These calculated values have been blurred a little, so none is exact

Formula, Symmetry, System, Functional, Remark, Result
alpha-gallium nitride, -, Mn_Ga–In_Ga complex, approximate hybrid DFT (HSE06), -, transition level above valence band (+1/0) 1.19 eV
quartz (silica), P3221, K_i–Hf_Si complex, approximate hybrid DFT (HSE06), the host may rearrange around Hf_Si–K_i(-1), transition level above valence band (+1/-1) 6.29 eV
monoclinic hafnium oxide, P21/c, Li_i–C_O complex, approximate hybrid DFT (HSE06), C_O–Li_i(+5) may not be converged, transition level above valence band (+5/+1) 2.77 eV
cubic yttrium oxide, -, H_i, approximate hybrid DFT (HSE06), -, transition level above valence band (+1/-1) 4.29 eV
rhombohedral lanthanum aluminate, R-3c, V_O–V_La complex, approximate hybrid DFT (HSE06), -, transition level above valence band (+2/+1) 0.12 eV
anatase TiO2, I41/amd, vacancy of O next to interstitial H, approximate hybrid DFT (HSE06), the atom fills the vacancy, transition level above valence band (+3/+1) 3.19 eV
ordered Hf0.5Zr0.5O2, Pc, "Si_Hf–Si_Hf complex, ordered alloy phase", approximate hybrid DFT (HSE06), the host may rearrange around Si_Hf–Si_Hf(+2), transition level above valence band (+2/+1) 0.34 eV
4H-silicon carbide, -, V_Si, approximate hybrid DFT (HSE06), v_Si(+1) can rearrange into a lower defect; v_Si can rearrange into a lower defect; at or just beyond a band edge in HSE06, transition level above valence band (+1/0) -0.09 eV
w-aluminum nitride, -, Ca_Al–Be_Al complex, approximate hybrid DFT (HSE06), the host may rearrange around Be_Al–Ca_Al(+1), transition level above valence band (+1/0) 0.74 eV
2H-WSe2, P63/mmc, Cl on Se's site next to Cl on Se's site, approximate hybrid DFT (HSE06), Cl_Se–Cl_Se(+2) has its parts in two layers, transition level above valence band (+2/0) 0.67 eV
germanium-I, -, V_Ge–C_Ge complex, approximate hybrid DFT (HSE06), at or just beyond a band edge in HSE06, transition level above valence band (-3/-4) 1.16 eV
ZB indium phosphide, -, V_In–N_P complex, approximate hybrid DFT (HSE06), N_P–v_In can rearrange into a lower defect, transition level above valence band (-2/-3) 0.57 eV